Properties predicted by machine learning for known or invented materials (not first-principles results):

- MgBa4Si2N6 in Fddd, O replacing N: ML-r2SCAN with HSE06 band edges (remark: further charges may be stable) trap level Et − Ev (+/0) 2.52 eV
- TiAl4O8 in C2/m, interstitial O: ML-r2SCAN with HSE06 band edges (remark: further charges may be stable) trap level Et − Ev (+/0) 1.50 eV
- GeS2 (germanium disulphide) in P2_1/c, missing Ge atom: ML-hybrid DFT (HSE06) (remark: further charges may be stable) trap level Et − Ev (+/0) 1.07 eV
- TiLa2O5 in Pnma, vanadium replacing Ti: ML-hybrid DFT (HSE06) (remark: further charges may be stable) trap level Et − Ev (+/0) 2.78 eV